PbIn$_{16}$Se$_{7}$F$_{16}$ (Cmm2, #35); ML-HSEsol; crystal density: 5.88 g cm⁻³
Ba$_{3}$Ge$_{4}$Ta$_{6}$O$_{26}$ (P2$_{1}$/c, #14); ML-r2SCAN; lattice vibrational free energy at 100 K: 67.0 meV atom⁻¹